Predictions of a model fitted to DFT for known or invented materials (not simulated directly)

NaLaB3S5 [P-1], B on S's site | ML-HSE06 (remark: further charges may be stable) | acceptor level (0/-1) above E_v 1.96 eV